{"compound": "SrMn2ZnGeSb4As", "space_group": "I4mm, tetragonal", "method": "ML-evGW0", "estimated band gap [eV]": 0.3}
{"compound": "LiLuOSe", "space_group": "P4/nmm, tetragonal", "method": "ML-HSE", "ε_inf": 5.1}